Estimated by a model fitted to DFT

garnet Y3Al5O12 (Ia-3d), zirconium interstitial migration, +2 charge state by estimated DFT (r2SCAN) → migration barrier 1.33 eV
h-BN (P63/mmc), Lu on B's site next to interstitial Na by ML-hybrid DFT (HSE06) → pairing energy for Fermi energy at the conduction band edge (positive = bound) 1.92 eV
corundum Al2O3 (R-3c), hafnium interstitial migration, neutral by surrogate hybrid DFT (HSE06) → migration barrier 2.24 eV
monoclinic ZrO2, pair made of phosphorus at the oxygen position and lanthanum at the zirconium position by ML-estimated hybrid DFT (HSE06) (remark: shallow levels aren't counted) → (2+/4+) CTL above the VBM 2.38 eV
ordered Hf0.5Zr0.5O2 (Pc), pair made of silicon at the oxygen position and sulfur at the oxygen position, an ordered alloy by surrogate hybrid DFT (HSE06) → pairing energy for (S_{O}-Si_{O})•••••••• formed from S_{O}•• + Si_{O}•••••• (positive = bound) -0.47 eV
monoclinic HfO2, hafnium divacancy by ML-estimated hybrid DFT (HSE06) → pairing energy for Fermi level at the host's own trapped hole's level (positive = bound) -0.17 eV
4H-SiC (P6_3mc), migration of the F_{C}–V_{C} pair, +1 charge state by surrogate DFT (r2SCAN) → migration barrier 3.94 eV
Si, pair made of a substitutional palladium atom and a substitutional phosphorus atom by ML-estimated hybrid DFT (HSE06) → pairing energy for (P_{Si}-Pd_{Si})• formed from P_{Si}• + Pd_{Si}× (positive = bound) 0.54 eV
InGaZnO4 (indium gallium zinc oxide) (P2/m), pair made of the hydrogen interstitial and tin at the gallium position, an ordered alloy by ML-hybrid DFT (HSE06) → pairing energy for neutral defects (positive = bound) -0.36 eV
cubic Y2O3, pair made of zirconium at the yttrium position and lanthanum at the yttrium position by ML-predicted hybrid DFT (HSE06) → pairing energy for neutral defects (positive = bound) 0.16 eV
β-Ga2O3 (C2/m), interstitial Co next to interstitial Ga by estimated hybrid DFT (HSE06) (remark: shallow levels aren't counted) → (2+/4+) CTL above the VBM 3.12 eV
ZnS (F-43m), vanadium migration by the interstitial mechanism, zinc-blende, charge +3 by estimated DFT (r2SCAN) → migration barrier 1.3 eV
Si2N2O (Cmc21), Al on Si's site next to Na on Si's site by ML-estimated hybrid DFT (HSE06) → pairing energy for (Al_{Si}-Na_{Si})• formed from Al_{Si}× + Na_{Si}• (positive = bound) 0.98 eV
wurtzite AlN (P63mc), W on Al's site next to interstitial H by estimated hybrid DFT (HSE06) → pairing energy for neutral defects (positive = bound) 3 eV
InP (indium phosphide), pair made of the manganese interstitial and carbon at the phosphorus position by surrogate hybrid DFT (HSE06) → pairing energy for (C_{P}-Mn_{i})× formed from C_{P}′ + Mn_{i}• (positive = bound) 0.76 eV
GaP (gallium phosphide), migration of the As_{P}–V_{P} pair, -2 charge state by ML-hybrid DFT (HSE06) → migration barrier 2.78 eV
ZnO (zinc oxide), pair made of carbon at the oxygen position and aluminum at the zinc position by ML-estimated hybrid DFT (HSE06) → pairing energy for (Al_{Zn}-C_{O})• formed from Al_{Zn}• + C_{O}× (positive = bound) -0.11 eV
wurtzite GaN (P63mc), Mn on Ga's site next to Sr on Ga's site by ML-hybrid DFT (HSE06) → pairing energy for neutral defects (positive = bound) 1.14 eV
zinc-blende Si0.5Ge0.5, pair made of the sodium interstitial and ruthenium at the germanium position, an ordered alloy by estimated hybrid DFT (HSE06) (remark: shallow levels aren't counted) → (1-/0) CTL above the VBM 1.03 eV
diamond-cubic Ge (Fd-3m), B on Ge's site next to interstitial Be by ML-estimated hybrid DFT (HSE06) (remark: shallow levels aren't counted) → (1-/1+) CTL above the VBM 0.56 eV
hexagonal La2O3 (P-3m1), Te on O's site next to Zn on La's site by surrogate hybrid DFT (HSE06) (remark: shallow levels aren't counted) → (1+/3+) CTL above the VBM 1.5 eV
alpha-quartz SiO2 (P3_221), pair made of tin at the silicon position and iodine at the oxygen position by ML-hybrid DFT (HSE06) (remark: shallow levels aren't counted) → (0/1+) CTL above the VBM 4.63 eV
tetragonal rutile SnO2, pair made of the fluorine interstitial and carbon at the tin position by ML-estimated hybrid DFT (HSE06) → pairing energy for (C_{Sn}-F_{i})• formed from C_{Sn}• + F_{i}× (positive = bound) 1.35 eV
bixbyite In2O3 (Ia-3), S on O's site next to interstitial vanadium (V, which isn't a vacancy) by ML-hybrid DFT (HSE06) → pairing energy for Fermi energy at the conduction band edge (positive = bound) 0.22 eV
ZrSiO4 (I4_1/amd), pair made of hafnium at the silicon position and chlorine at the oxygen position by ML-estimated hybrid DFT (HSE06) (remark: shallow levels aren't counted) → (1-/1+) CTL above the VBM 5.58 eV
antiferrodistortive SrTiO3, pair made of yttrium at the strontium position and hafnium at the strontium position by ML-estimated hybrid DFT (HSE06) → pairing energy for Fermi level at the host's own trapped hole's level (positive = bound) -0.07 eV
GaAs (gallium arsenide), pair made of titanium at the gallium position and nickel at the gallium position by surrogate hybrid DFT (HSE06) → pairing energy for Fermi energy at the valence band edge (positive = bound) 0.08 eV
C (Fd-3m), Bi on C's site next to Ge on C's site by ML-hybrid DFT (HSE06) (remark: shallow levels aren't counted) → (0/1+) CTL below the CBM 2.09 eV
MgO (Fm-3m), Re migration by the interstitial mechanism, rock-salt, charge +1 by surrogate hybrid DFT (HSE06) → migration barrier 1.41 eV